# Approximate values from a learned model (not first-principles results)

1. β-Al1.25In0.25Ga0.5O3/β-AlIn0.25Ga0.75O3 on β-Al0.25In0.25Ga1.5O3(010): an ML model of a dielectric-dependent hybrid with spin–orbit coupling (remark: this method failed a lab check) CBM of the second layer relative to the first layer -0.1 eV